Approximate values: calculated results with some random noise added.

Approximate r2SCAN+rVV10 with HSE06 band edges | the cubic FeCo(110)/monoclinic As2Te3(001) contact (remark: this method failed a lab check: a barrier's change between two metals on one substrate) | hole barrier | 0.58 eV
The approximate r²SCAN segregation energy (from the interior of Si0.5Ge0.5) for Mg in place of Ge or Si at the interface of Si0.5Ge0.5 on Si(001) (0.84×10¹⁴ per cm²) (remark: the alloy is an ordered stand-in) is about 0.01 eV.
With exchange and correlation described by approximate HSE, the binding energy (positive if they attract) (between neutral defects) for the V_N-H_i complex in sinoite (Si2N2O) (remark: v_N–H_i(0) can rearrange into a lower defect; v_N–H_i can rearrange into a lower defect; v_N(0) can rearrange into a lower defect; v_N can rearrange into a lower defect) is about 3.38 eV.
For largely disordered Cr3Sr on amorphous Al2O3 with 2 O/nm² between them (remark: a learned potential made the glass; doubtful), the approximate r2SCAN with HSE06 band edges hole barrier is about 4.9 eV.
Note on N on O's site next to Sr on Hf's site in HfZrO4 (Pc, an ordered alloy): lowest energy found relative to the nearest pair (charge -3, 4.26 Å apart) with approximate r²SCAN is -0.09 eV.
Checked the approximate dielectric-dependent hybrid with spin–orbit coupling hole barrier from the first layer into the second for β-Al0.75In0.5Ga0.75O3/β-Al0.75In0.25GaO3 on β-Al0.75In0.5Ga0.75O3(−201) (remark: this method failed a lab check: barrier for holes) and got about 0.32 eV.
Entry for In replacing Ge or Si at the interface between Si0.75Ge0.25 and the Si(001) substrate (1.69×10¹⁴ per cm²) (remark: the alloy is an ordered stand-in): approximate r²SCAN energy relative to the main interface site (in place of Si, in the sixth atomic layer of Si) = 0.1 eV.
Note on V_Ti-mediated Ge_Ti diffusion in Ti (P6_3/mmc, hcp): upper bound on the migration barrier (in all three dimensions) with approximate r²SCAN is 1.3 eV.
For the Cd_Ga-O_N complex in GaN, the binding energy (positive if they attract) (between neutral defects) expected from approximate HSE is 3.53 eV.
For the unrelaxed work of separation for a-HfSiO4 with a crystalline TaZr metal gate, with 7 interfacial O atoms per nm² (remark: a learned potential made the glass), the approximate r²SCAN value is 2.36 J/m².
The predicted shift of the electron barrier for a-Ni0.50Si0.50/Si interface model 3 with B_Si in plane 2 (site 2, 4 Si in the first shell), using approximate HSE06 with spin–orbit coupling, is about 0.4 eV.
When Cu migration by the vacancy mechanism in Mo (Im-3m, bcc, on Mo's site, paired with a vacancy of Mo) is treated with approximate r²SCAN, the top of the highest hop in which the guest moves is about 0.10 eV.
Based on approximate r²SCAN, the binding energy (positive if they attract) (C_Si(-2) + H_i(-1) → C_Si–H_i(-3)) for the C_Si-H_i complex in beta-Si3N4 is estimated at about 1.18 eV.
Turning to P63/mmc InGaO3(0001) on Fm-3m CeO2(111), the approximate r2SCAN+rVV10 with HSE06 band edges conduction offset (film less substrate) amounts to -0.72 eV.
Using approximate r²SCAN, we find that the segregation energy (from the interior of Al0.25Ga0.75As) for Al- or Ga-site Mg at the Al0.25Ga0.75As-on-GaAs(001) interface (0.78×10¹⁴ per cm²) is about 0.02 eV.
Checked the approximate HSE06 with spin–orbit coupling shift of the electron barrier for As for Ge in the film (site 7, with 8 Ti and 1 Si as neighbours) at a contact of amorphous Ti0.62(Si,Ge)0.38 on Si0.5Ge0.5, sample 1 and got about 0.02 eV.
With approximate HSE, the migration barrier (along [0 1 0]) for chlorine hopping between interstitial positions in Ga2O3 (C2/m, β-phase, singly negative) is 0.22 eV.
